Machine-learning estimates, not calculations

| Compound | Method | Remark | Interfacial work of separation [J/m²] |
|---|---|---|---|
| Re(0001)/rock salt-structured LiF(110) | ML-r²SCAN+rVV10 | this method failed a lab check: a work of adhesion's change between two substrates | 0.59 |
| WN(10-10)/WP₂(111) junction | ML-r²SCAN+rVV10 | - | 1.68 |
| Sn(110)/KSmS₂(10-11) junction | ML-r²SCAN+rVV10 | this method failed a lab check: work of separation | 0.49 |
| Pt(001) on YF3(010) (β-YF3 structure) | ML-r²SCAN+rVV10 | this method failed a lab check: a work of adhesion's change between two substrates | 0.45 |
| VRh₃(111)/Cu₃Au(100) junction | ML-r²SCAN+rVV10 | - | 3.96 |
| Li(110)/wurtzite-structured AlN(10−10) | ML-r²SCAN+rVV10 | this method failed its lab check | 1.65 |
| WC(10-10)/InSb(100) junction | ML-r²SCAN+rVV10 | this method failed a lab check: work of separation | 1.95 |
| Ti₃Se₄(11-20)/Ni₃Si(100) junction | ML-r²SCAN+rVV10 | - | 2.15 |
| PrB₆(111)/ScSi(001) junction | ML-r²SCAN+rVV10 | - | 1.78 |
| Fm-3m CoSi2(111) on I41/amd WB(001) | ML-r²SCAN+rVV10 | - | 3.44 |
| Cmcm ScGe2(021) on Fm-3m Au(111) | ML-r²SCAN+rVV10 | - | 2.14 |
| Pd(111)/wolframite-structured InTaO₄(−111) | ML-r²SCAN+rVV10 | this method failed a lab check: a work of adhesion's change between two substrates | 1.26 |
| Cd(0001) on PbF2(111) (fluorite structure) | ML-r²SCAN+rVV10 | this method failed a lab check: a work of adhesion's change between two substrates | 0.41 |
| Sr₂Nb₅O₉(001)/SrNb₄O₆(001) junction | ML-r²SCAN+rVV10 | - | 2.58 |
| LaCd(110)/ZnAl₂O₄(110) junction | ML-r²SCAN+rVV10 | this method failed a lab check: work of separation | 1.6 |
| Na(110)/MnP-structured NiSi(011) | ML-r²SCAN+rVV10 | this method has passed no lab check, and failed one on pairs that react | 1.61 |